Machine-learning estimates, not calculations

According to ML-HSE06, a Fe interstitial beside a Ta atom occupying a Hf site in monoclinic HfO2 (remark: shallow levels aren't counted) has a +4/+3 level below the conduction band minimum of 4.16 eV.